At the ML-r2SCAN meta-GGA level, Hf4ZrNi5 in P4/mmm shows an absorptive part of the interband relative permittivity at 3 eV of 12.1.

At the ML-r2SCAN meta-GGA level, Ag3PtSr2 in Cm shows an absorptive part of the interband relative permittivity at 3 eV of 7.67.

At the ML-r2SCAN meta-GGA level, Zr3Ga7 in C2/m shows an absorptive part of the interband relative permittivity at 3 eV of 20.4.

At the ML-r2SCAN meta-GGA level, La6ZnAg2Ge12Au9 in P6/mmm shows an absorptive part of the interband relative permittivity at 3 eV of 14.2.